Estimates, from a fitted model

# ML-estimated band gap energy [electron volts]; ML-estimated volume per atom [Å³]; ML-estimated heat of formation [eV/atom]; ML-estimated bulk modulus [GPa]; ML-estimated elastic modulus E [GPa]
Ca₁.₂₅Sr₀.₇₅V₃Ti₅O₁₈: 1.70, 11.0, -3.11, 160, 210
RbGd0.85Tb0.15S2: 3.69, 28, -2.10, 45, 65
Pbam Pr₄Sn₅Se₁₃: 0.70, 26, -1.23, 53, 60
Al₀.₈₇Mn₀.₁₃N: 4.98, 10.9, -1.52, 190, 270
Co0.02Sn0.98O2: 3.74, 11.8, -1.98, 210, 259
Ca₂CeSc₂O₇: 3.72, 13.1, -3.69, 140, 184
P-1 Nb₂Te₃.₂S₀.₈O₁₃: 3.40, 14.6, -1.79, 44, 74
CuBi₀.₉₂Sb₀.₀₈SCl₂: 1.31, 22, -0.70, 42, 45.5
GaSb₀.₉Bi₀.₁: 0.44, 29, -0.19, 57, 76
LiCu₃SiO₄: 2.87, 10.9, -1.70, 100, 93
FC₅: 2.22, 9.9, -0.25, 48, 86
K₂.₁Rb₀.₉NaSn₃Se₈: 2.13, 31, -0.87, 16, 23.8
EuScSn₄N₇: 1.76, 13.3, -0.54, 160, 232
Ag₄Cu₀.₉₈Co₀.₀₂F₅: 2.43, 14.4, -1.17, 68, 36.8
RbNb3(SeO6)2: 3.46, 15.0, -2.15, 57, 83
Ca₃InSe₄Cl: 2.76, 26, -1.85, 41, 52
In₀.₈Ga₀.₂Ag₁.₇₅Sb₅.₇₅Se₁₁: 0.99, 26, -0.28, 33, 35.8
Hf₀.₀₄Zr₀.₉₆O₂: 5.31, 11.4, -3.82, 180, 247
Ca₂H₃N₇O₂₁: 4.74, 11.8, -0.85, 24, 28.2
GaH₃NCl₃: 5.54, 17.7, -0.94, 12, 17.1
InP0.76Sb0.24: 0.90, 27, -0.28, 63, 76
K2Al2SiS6: 3.98, 25, -1.39, 22, 31.9
P63 Fe3SiAgSe7: 0.89, 21, -0.42, 47, 51
Ag0.635Ga0.62Ge0.375S1.5Se0.5: 2.55, 22, -0.58, 44, 52
ScF2.76H0.24: 8.61, 13.7, -3.99, 72, 106
Cs₂AgBi₀.₀₄Sb₀.₉₆Br₆: 2.14, 36, -1.23, 23, 23.4
Ba₅Ca₂B₄O₁₂F₂: 5.84, 14.6, -3.28, 80, 88
CrSF: 1.78, 15.2, -1.80, 42, 84
aluminium iodate: 4.26, 14.2, -0.88, 37, 61
Li₂ZnSiTe₄: 1.88, 28, -0.63, 31, 31.9
LaS₂Tl: 2.46, 28, -1.71, 40, 55
GaAgSnP₂Se₉: 1.85, 26, -0.33, 28, 35.5